formula	symmetry	theory	reflectance (650 nm) [%]
La5Ir3Ga2	I213	ML-r2SCAN	46
monoclinic CoMgTe₄	C2/m, no. 12	ML-r2SCAN+rVV10	53
orthorhombic ScAgIr₄	Immm, no. 71	ML-r2SCAN	66
hexagonal MgSi₂FN₄	P6̄m2, no. 187	ML-r2SCAN	9